According to ML-r2SCAN+rVV10, Ag10 Cs6 Rb4 S20 Ti5 (space group P1, triclinic) has a formation energy per atom of -1.13 eV/atom. According to ML-HSE06, As2 Mg3 Mn2 O5 Sc2 (space group I4/mmm, tetragonal) has a formation energy per atom of -2.30 eV/atom. At the ML-r2SCAN level, Ga4 Mg3 Mo1 (space group I4$_{1}$32, cubic) shows a bulk modulus B$_{0}$ of 78 GPa. At the ML-r2SCAN+D3 level, non-crystalline As$_{25}$Ga$_{7}$Ge$_{7}$Se$_{61}$ (remark: a learned potential made the glass) shows a predicted band gap excluding tail states of 1.68 eV. At the ML-r2SCAN+U level, the (10$\bar{1}$4) face of Ni1 O2 Sr1 (space group R$\bar{3}$m, rhombohedral) shows an ionization potential (IP) of 3.57 eV. At the ML-r2SCAN level, Pt and Y on each other's sites in Y3Rh2Pt (space group P4/mmm) (charge: 0) shows a total energy change on exchanging the positions of two nearby atoms of 3.50 eV. According to ML-r2SCAN, Au3 Sc13 (space group Amm2, orthorhombic) has a formation energy per atom of -0.32 eV/atom. According to ML-r2SCAN+rVV10, H3 O8 P2 Rb3 (space group C2/m, monoclinic) has a formation energy per atom of -2.11 eV/atom. At the ML-r2SCAN level, the ZrOs$_{2}$/InAlAs$_{2}$(001) metal-semiconductor junction shows an interface energy E$_{int}$ of 0.60 J m-2. According to ML-r2SCAN, Al6 Hf1 Y2 (space group P6/mmm, hexagonal) has an unscreened plasma frequency of 4.45 eV. According to ML-r2SCAN+rVV10, non-crystalline As$_{35}$Sb$_{42}$Se$_{23}$ (remark: a learned potential made the glass) has a mass per unit volume of 5.49 g/cm^3. At the ML-r2SCAN level, the (010) face of As3 In5 S3 (space group Cm, monoclinic) shows a ΔE_H* (r2SCAN) of 0.05 eV. According to ML-r2SCAN, the nickel diarsenide/AlGaN$_{2}$(0001) metal-semiconductor junction has an interface energy E$_{int}$ of 1.69 J m-2. According to ML-r2SCAN+rVV10 with HSE06 band edges, zinc sulfide (111)A (F$\bar{4}$3m) on magnesium oxide (100) (Fm$\bar{3}$m) has a VBM of ZnS relative to MgO of 1.52 eV. According to ML-r2SCAN, Ga8 Si1 (space group I4mm, tetragonal) has a predicted energy band gap of 0.00 eV. According to ML-r2SCAN with HSE06 band edges, Pb on Bi's site in BiVO4 (space group Pbcn) (in the growth that favours it most) (remark: further charges may be stable) has a formation energy with the Fermi level at midgap of 0.44 eV. At the ML-r2SCAN+rVV10 with HSE06 band edges level, rock salt-type lithium chloride (001) with a lanthanum(001) overlayer shows a barrier height Φ$_{Bn}$ of 2.26 eV. At the ML-HSE06 level, La3 Pd1 Te2 (space group Cmmm, orthorhombic) shows a predicted energy band gap of 0.00 eV. At the ML-r2SCAN with HSE06's shift level, amorphous La oxynitride with 26% N (remark: a learned potential made the glass; this method failed a lab check) shows a predicted Tauc gap of 2.87 eV. According to ML-r2SCAN+rVV10 with HSE06 band edges, rock salt-type magnesium oxide (110) with a chromium(110) overlayer has a barrier height Φ$_{Bn}$ of 2.53 eV. At the ML-HSE06 level, Cs3 F5 O1 Ti1 (space group I4mm, tetragonal) shows a predicted energy band gap of 6.11 eV. According to ML-r2SCAN, Ir1 Li3 O3 (space group Immm, orthorhombic) has a modulus of rigidity of 54 GPa. According to ML-HSE06 + SOC, the Al$_{0.5}$In$_{0.5}$As–In$_{0.1875}$Al$_{0.75}$Ga$_{0.0625}$As$_{0.8125}$Sb$_{0.1875}$ heterointerface (substrate: In$_{0.0625}$Ga$_{0.9375}$Sb(110)) (remark: this method failed a lab check) has a VBM of In$_{0.5}$Al$_{0.5}$As relative to In$_{0.1875}$Al$_{0.75}$Ga$_{0.0625}$As$_{0.8125}$Sb$_{0.1875}$ of -0.13 eV. At the ML-r2SCAN level, F and O on each other's sites in lanthanum oxyfluoride (LaOF) (space group P4/nmm, tetragonal) (charge: 0) shows a total energy change on exchanging the positions of two nearby atoms of 0.47 eV. At the ML-r2SCAN+rVV10 level, iridium(111) (Fm$\bar{3}$m) deposited on Bi$_{2}$Te$_{2}$Se(0001) (R$\bar{3}$m) (remark: this method failed a lab check) shows a work of separation (WoS) of 1.38 J m-2. At the ML-r2SCAN+rVV10 with HSE06 band edges level, zircon-type hafnium silicate (100) with a vanadium(110) overlayer shows a barrier height Φ$_{Bn}$ of 2.39 eV. According to ML-r2SCAN, Cd21 Mg14 S5 Te30 (space group P1, triclinic) has an average electron effective mass of 0.175 m_0. According to ML-r2SCAN+rVV10, La(111) on SrO-ended SrTiO3(001) (cubic perovskite structure) (remark: this method failed a lab check) has an interfacial cleavage energy of 1.37 J m-2. According to ML-r2SCAN+U+rVV10, NiICl (space group C2/m) has a predicted energy band gap of 1.75 eV. According to ML-r2SCAN+rVV10, F1 S1 Tl1 (space group C2/m, monoclinic) (remark: without LO-TO splitting) has a maximum zone-center phonon frequency (no LO-TO splitting) of 441 cm-1. According to ML-r2SCAN+rVV10, Ag3 Al1 P2 (space group Cmce, orthorhombic) has an average electron effective mass of 0.227 m_0. At the ML-r2SCAN+rVV10 with HSE06 band edges level, P21/c Bi2O3(010) on P-3m1 CaMg2As2(0001) shows a VBM of Bi$_{2}$O$_{3}$ relative to CaMg$_{2}$As$_{2}$ of -1.92 eV.